A fitted model's guesses for possibly hypothetical materials:

Formula	Space group	Functional	Cohesive energy [eV/atom]
Mn2Tl3Cu8Te11Pt6	P-4m2	ML-r2SCAN meta-GGA	3.70
Ag2BaS4Si	I-42m, tetragonal	ML-r2SCAN+rVV10	4.27
Ga2O2Sn	C2/m, monoclinic	ML-r2SCAN meta-GGA	4.27
HfOZr	Cmc21, orthorhombic	ML-r2SCAN meta-GGA	6.91
PbZn3Au2	Cmmm	ML-r2SCAN meta-GGA	2.40
FeIn4Pt	I4/mcm, tetragonal	ML-r2SCAN meta-GGA	3.51
CuHf3Ir2Sn2Zn	Imm2, orthorhombic	ML-r2SCAN meta-GGA	5.69
Ge3Rh6YZr	P-6m2, hexagonal	ML-r2SCAN meta-GGA	5.80
Al5N18V12	P-1, triclinic	ML-r2SCAN meta-GGA	5.91
Ba3SrIr2O9	P-3m1	ML-r2SCAN meta-GGA	5.35
NiSr8Ta2	C2/m, monoclinic	ML-r2SCAN+rVV10	3.03
AlBa2MnN3	P-1, triclinic	ML-r2SCAN meta-GGA	4.47
Cu2PtSi	I4/m, tetragonal	ML-r2SCAN meta-GGA	4.84
AgGaSe4Zn2	P-6m2, hexagonal	ML-r2SCAN meta-GGA	2.97
La2Ni3Zn5	P-4m2, tetragonal	ML-r2SCAN meta-GGA	3.22
Sr7Ni20H23	Cmmm	ML-r2SCAN meta-GGA	3.46
C17K12O3Te	P21, monoclinic	ML-r2SCAN+rVV10	5.05
Hg2Zn3SiAs2Se4	P-4m2	ML-r2SCAN meta-GGA	2.59
Ba5Ga6O14	P21/c, monoclinic	ML-r2SCAN+rVV10	5.32
Pd9PtSi2	P4/mmm, tetragonal	ML-r2SCAN meta-GGA	4.66
Ba5Ge2H4S2Se3	R-3m, rhombohedral	ML-r2SCAN meta-GGA	3.93
hafnium silicon telluride	P63/mmc, hexagonal	ML-r2SCAN+rVV10	5.38
F6HgSr2	Immm, orthorhombic	ML-r2SCAN meta-GGA	4.42
GaI4Tl3	Pmna, orthorhombic	ML-r2SCAN+rVV10	2.58